Q: What does ML-r²SCAN give for a neutral Ni vacancy in LaNi4As2 (space group I4/mcm) (Ni-rich)?
A: The unrelaxed formation energy is 0.63 eV.

Task: estimate the ML-r²SCAN result for the neutral point defect Va$_\text{O}$ in LuAgSeO (space group R$\bar{3}$m) (O-rich regime).
Answer: unrelaxed formation energy 6.2 eV

Q: What does ML-r²SCAN give for the neutral point defect Va$_\text{Rh}$ in RhTi (space group P6$_3$/mmc) (Rh-rich regime)?
A: The unrelaxed formation energy is 2.97 eV.

Q: What does ML-r2SCAN+rVV10 give for the neutral point defect Va$_\text{Sn}$ in Tl$_{10}$Sn$_3$Br$_{16}$ (space group I4/m) (Sn-rich regime)?
A: The unrelaxed formation energy is 2.54 eV.

Task: estimate the ML-r²SCAN result for the neutral point defect Va$_\text{P}$ in AuPO$_3$ (space group P2$_1$/c) (P-rich regime).
Answer: unrelaxed formation energy 15.0 eV

Q: What does ML-r²SCAN give for the neutral point defect Va$_\text{Cu}$ in CuNdS$_2$ (space group P$\bar{4}$m2) (Cu-rich regime)?
A: The unrelaxed formation energy is 0.62 eV.

Q: What does ML-r²SCAN give for the neutral point defect Va$_\text{Cu}$ in BaCu$_4$P$_2$ (space group P4$_2$/mnm) (Cu-rich regime)?
A: The unrelaxed formation energy is 0.54 eV.

Task: estimate the ML-r²SCAN result for the neutral point defect Va$_\text{Y}$ in YSc$_4$Zn$_5$ (space group P4/mmm) (Y-rich regime).
Answer: unrelaxed formation energy 2.54 eV

Task: estimate the ML-r²SCAN result for a neutral S vacancy in SrPS3 (space group P42/mnm) (S-rich).
Answer: unrelaxed formation energy 1.75 eV

Task: estimate the ML-r2SCAN+rVV10 result for the neutral point defect Va$_\text{O}$ in titanium(IV) oxide (TiO$_2$) (space group Fdd2) (O-rich regime).
Answer: unrelaxed formation energy 6.0 eV

Task: estimate the ML-r²SCAN result for the neutral point defect Va$_\text{C}$ in BaCaIr$_4$Ru$_8$C$_4$ (space group P$\bar{6}$2m) (C-rich regime).
Answer: unrelaxed formation energy 1.21 eV

Q: What does ML-r²SCAN give for the neutral point defect Va$_\text{Ni}$ in marcasite-type nickel pernitride (Ni-rich regime)?
A: The unrelaxed formation energy is 2.29 eV.

Q: What does ML-r²SCAN give for the neutral point defect Va$_\text{O}$ in CaCuO$_2$ (space group Cmcm) (O-rich regime)?
A: The unrelaxed formation energy is 3.49 eV.

Q: What does ML-r²SCAN give for the neutral point defect Va$_\text{O}$ in Y$_5$Ti$_2$O$_{12}$ (space group C2/m) (O-rich regime)?
A: The unrelaxed formation energy is 1.89 eV.

Task: estimate the ML-r²SCAN result for the neutral point defect Va$_\text{As}$ in Ca$_2$AsO$_3$N (space group Pnma) (As-rich regime).
Answer: unrelaxed formation energy 12.0 eV

Q: What does ML-r²SCAN give for the neutral point defect Va$_\text{Ba}$ in Ba$_3$FeN$_3$ (space group P6$_3$/m) (Ba-rich regime)?
A: The unrelaxed formation energy is 3.19 eV.

Task: estimate the ML-r²SCAN result for the neutral point defect Va$_\text{La}$ in TiTaLa$_2$ (space group R$\bar{3}$m) (La-rich regime).
Answer: unrelaxed formation energy 2.04 eV

Q: What does ML-r²SCAN give for a neutral Mg vacancy in ZrMg3 (space group P63/mmc) (Mg-rich)?
A: The unrelaxed formation energy is 1.62 eV.

Q: What does ML-r²SCAN give for a neutral C vacancy in BaAl2C2 (space group P-3m1) (C-rich)?
A: The unrelaxed formation energy is 2.03 eV.

Q: What does ML-r2SCAN+rVV10 give for a neutral As vacancy in AsS2 (space group P-3m1) (As-rich)?
A: The unrelaxed formation energy is 2.83 eV.

Task: estimate the ML-r²SCAN result for the neutral point defect Va$_\text{K}$ in dipotassium hexafluorotitanate (K$_2$TiF$_6$) (space group P6$_3$mc) (K-rich regime).
Answer: unrelaxed formation energy 8.3 eV

Task: estimate the ML-r²SCAN result for a neutral Au vacancy in V3Ga3Pd5Au7 (space group C2) (Au-rich).
Answer: unrelaxed formation energy 0.92 eV

Q: What does ML-r2SCAN+rVV10 give for the neutral point defect Va$_\text{O}$ in Mg$_3$SiO (space group Pnma) (O-rich regime)?
A: The unrelaxed formation energy is 6.7 eV.

Q: What does ML-r²SCAN give for the neutral point defect Va$_\text{Zn}$ in Li$_9$Ca$_7$ThZn$_7$As$_2$ (space group P6$_3$/mmc) (Zn-rich regime)?
A: The unrelaxed formation energy is 1.34 eV.

Q: What does ML-r²SCAN give for a neutral Y vacancy in YFe2B2 (space group I4/mmm) (Y-rich)?
A: The unrelaxed formation energy is 5.04 eV.

Task: estimate the ML-r²SCAN result for the neutral point defect Va$_\text{Ag}$ in Nb$_3$Zn$_{11}$Ag$_2$Mo$_{13}$ (space group P4) (Ag-rich regime).
Answer: unrelaxed formation energy 1.05 eV

Task: estimate the ML-r²SCAN result for the neutral point defect Va$_\text{Lu}$ in LuIr$_2$Ga$_2$ (space group I4/mmm) (Lu-rich regime).
Answer: unrelaxed formation energy 4.61 eV

Task: estimate the ML-r²SCAN result for the neutral point defect Va$_\text{In}$ in TiIn (space group P4/mmm) (In-rich regime).
Answer: unrelaxed formation energy 2.57 eV

Task: estimate the ML-r²SCAN result for the neutral point defect Va$_\text{B}$ in trinickel boride (Ni$_3$B) (space group Pnma) (B-rich regime).
Answer: unrelaxed formation energy 1.95 eV

Q: What does ML-r²SCAN give for a neutral O vacancy in Sr3Er2Cu2PtO10 (space group C2/m) (O-rich)?
A: The unrelaxed formation energy is 3.76 eV.

Task: estimate the ML-r²SCAN result for a neutral Ra vacancy in RaCaSnO3 (space group C2/m) (Ra-rich).
Answer: unrelaxed formation energy 7.1 eV

Task: estimate the ML-r²SCAN result for the neutral point defect Va$_\text{Fe}$ in La$_2$FeAgC (space group P4/mmm) (Fe-rich regime).
Answer: unrelaxed formation energy 1.56 eV